Crystal	Theory	Remark	Work of separation W_sep [J m⁻²]
BiOCl(001) covered by Cd(0001)	ML-r2SCAN+rVV10	this method failed a lab check	0.3
LaOBr(001) covered by TiN(001)	ML-r2SCAN+rVV10	this method failed a lab check	0.3
Ti-ended Ti2SC(0001) covered by Cu(111)	ML-r2SCAN+rVV10	this method failed a lab check	4.1
Al3Sc(111) on LiNbO3(11−20) (lithium niobate structure)	ML-r2SCAN+rVV10	this method failed a lab check	1.4
WB(110) covered by Pb(111)	ML-r2SCAN+rVV10	this method failed a lab check	1.5
Ta2C(01−11) covered by Au(111)	ML-r2SCAN+rVV10	this method failed a lab check	3.0
YVO4(110) covered by Au(001)	ML-r2SCAN+rVV10	this method failed a lab check	0.5
YF3(001) covered by Ce(111)	ML-r2SCAN+rVV10	this method failed a lab check	1.1
Ba(110) on In2O3(110) (bixbyite structure)	ML-r2SCAN+rVV10	this method failed a lab check	2.3
Ca-ended CaSnO3(010) covered by Pb(001)	ML-r2SCAN+rVV10	this method failed a lab check	0.5
B-ended TiB2(0001) covered by Cu(001)	ML-r2SCAN+rVV10	this method failed a lab check	4.2
Ag(111) on PbF2(110) (fluorite structure)	ML-r2SCAN+rVV10	this method failed a lab check	0.5
Cu(111) on Bi2O3(010) (bismite structure)	ML-r2SCAN+rVV10	this method failed a lab check	0.7
Au(111) on BaF2(110) (fluorite structure)	ML-r2SCAN+rVV10	this method failed a lab check	0.4
Co(0001) on Sr-ended SrVO3(001) (cubic perovskite structure)	ML-r2SCAN+rVV10	this method failed a lab check	1.2
B-ended MgB2(0001) covered by Y(0001)	ML-r2SCAN+rVV10	this method failed a lab check	5.4
rutile-structured TiO2(100) covered by Cu3Au(111)	ML-r2SCAN+rVV10	this method failed a lab check	0.6
MoN(10−10) covered by NiAl(110)	ML-r2SCAN+rVV10	this method failed a lab check	2.3
Y2SiO5(001) covered by Nb(110)	ML-r2SCAN+rVV10	this method failed a lab check	1.4
Rh(111) on LaPO4(010) (monazite structure)	ML-r2SCAN+rVV10	this method failed a lab check	0.8
anatase-structured TiO2(101) covered by Pt(111)	ML-r2SCAN+rVV10	this method failed a lab check	0.8
TiN(001) on K-ended KMgF3(001) (cubic perovskite structure)	ML-r2SCAN+rVV10	this method failed a lab check	0.3
BeAl2O4(101) covered by Mg(0001)	ML-r2SCAN+rVV10	this method failed a lab check	1.1
ZrSi(111) covered by AgMg(110)	ML-r2SCAN+rVV10	this method failed a lab check	2.0